{"formula": "CaZnCu4Si2Te2O6", "sg": "P-1", "xc": "ML-r²SCANh", "predicted minimum direct band gap [eV]": 2.04}
{"formula": "monoclinic Co₃YGeSb₂", "sg": "C2/m, monoclinic", "xc": "ML-DFT (r2SCAN)", "spectral reflectance R(λ) at 633 nm [%]": 47.3}